Surrogate-model predictions

When the NdS2 (100) [P21/c]/PrOCl (001) [P4/nmm] interface is calculated with ML-r2SCAN+rVV10, the work per unit area to separate the interface into two free surfaces is 0.9 J m⁻².
When C2/m Ni3Sn4(001) on Pm-3m LaMg(100) is calculated with ML-r2SCAN+rVV10, the work per unit area to separate the interface into two free surfaces is 2.3 J m⁻².
We ran ML-r2SCAN+rVV10 on the BiTi8O7 (010) [Cmmm]/FeB (110) [Pnma] interface and found that its work per unit area to separate the interface into two free surfaces is 2.4 J m⁻².
We ran ML-r2SCAN+rVV10 on the TbMg (111) [Pm-3m]/GaSe (0001) [P-6m2] interface (remark: this method failed a lab check: work of separation) and found that its work per unit area to separate the interface into two free surfaces is 1.6 J m⁻².
We ran ML-r2SCAN+rVV10 on the HfSiS (001) [P4/nmm]/BaMg2Bi2 (0001) [P-3m1] interface (remark: this method failed a lab check: work of separation) and found that its work per unit area to separate the interface into two free surfaces is 0.4 J m⁻².
When Pm-3m Pd3Sn(100) on Pnma LaYO3(100) is calculated with ML-r2SCAN+rVV10 (remark: this method failed a lab check: work of separation), the work per unit area to separate the interface into two free surfaces is 1.5 J m⁻².
We ran ML-r2SCAN+rVV10 on the Sr3V2O8 (01-12) [R-3m]/Sr3P2O8 (01-12) [R-3m] interface and found that its work per unit area to separate the interface into two free surfaces is 2 J m⁻².
When Fm-3m Ag(111) on P-3m1 SrMg2Sb2(0001) is calculated with ML-r2SCAN+rVV10 (remark: this method failed a lab check: work of separation), the work per unit area to separate the interface into two free surfaces is 1.1 J m⁻².
When P6/mmm LaCu2(0001) on P63/mmc Nb2GaC(0001) is calculated with ML-r2SCAN+rVV10, the work per unit area to separate the interface into two free surfaces is 4 J m⁻².
We ran ML-r2SCAN+rVV10 on P42/mnm IrO2(100) on Fm-3m Li2S(110) (remark: this method failed a lab check: work of separation) and found that its work per unit area to separate the interface into two free surfaces is 1.7 J m⁻².
When the Ta5B6 (010) [Cmmm]/ZrRu (111) [Pm-3m] interface is calculated with ML-r2SCAN+rVV10, the work per unit area to separate the interface into two free surfaces is 5.4 J m⁻².
When the NbSe2 (0001) [P63/mmc]/RuSb2 (110) [Pnnm] interface is calculated with ML-r2SCAN+rVV10 (remark: this method failed a lab check: work of separation), the work per unit area to separate the interface into two free surfaces is 0.5 J m⁻².